Surrogate-model predictions

ML-HSE06 run on diamond cubic Si (Fd-3m), nearest-neighbour pair of the Fe interstitial and interstitial N finished: pair binding energy for a Fermi level at the conduction band's bottom = 1.17 eV
surrogate HSE06 run on β-Si3N4, Si_N-Mn_i complex finished: fixed-charge binding energy (q = +3) = 0.01 eV
ML-predicted HSE06 run on zinc-blende BN, Si on B's site next to interstitial Mn finished: stabilization energy of the pair in Si_B(+1) + Mn_i(-1) → Si_B–Mn_i(0) = 1.85 eV
surrogate HSE06 run on monoclinic HfO2, potassium on the hafnium site next to substitutional nitrogen on the oxygen sublattice finished: fixed-charge binding energy (q = -4) = -1.11 eV
surrogate HSE06 run on quartz-type GeO2, Cl occupying one O site directly beside the S-on-O substitution finished: binding energy (positive if they attract) (Cl_O(+1) + S_O(+1) → Cl_O–S_O(+2)) = -0.3 eV
ML-estimated HSE06 run on zinc-blende AlAs (F-43m), S_As substitutional defect directly beside Sb substituting for Al finished: complex binding energy for total charge +3 = -1.07 eV
surrogate HSE06 run on hafnon (HfSiO4), first-neighbour pair formed by Sc at a site normally held by Si and a single B atom replacing Si finished: pair binding energy (B_Si(+1) + Sc_Si(+1) → B_Si–Sc_Si(+2)) = 0.88 eV
ML-HSE06 run on 4H-SiC, complex of Pd substituting for C and one Cl atom in place of a host C atom at nearest-neighbour separation finished: binding energy at E_F = the conduction band's bottom = 0.78 eV
ML-predicted HSE06 run on rock-salt MgO, scandium at a magnesium site beside silver in place of one magnesium atom finished: energy gain upon Ag_Mg(0) + Sc_Mg(+1) → Ag_Mg–Sc_Mg(+1) = 0.09 eV
estimated HSE06 run on SiGe, ordered as zinc blende (the real alloy is random), C on Si's site next to N on Si's site finished: defect-pair binding energy for C_Si(0) + N_Si(-1) → C_Si–N_Si(-1) = 0.18 eV
ML-HSE06 run on quartz (SiO2) (P3221), S_O-Si_O pair finished: charge-conserving binding energy for S_O(0) + Si_O(-2) → S_O–Si_O(-2) = 1.07 eV
surrogate HSE06 run on diamond-cubic Ge (Fd-3m), vanadium interstitial defect neighboring a Li interstitial defect finished: binding energy (positive if they attract) (Li_i(+1) + vanadium_i(+1) → Li_i–vanadium_i(+2)) = 0.06 eV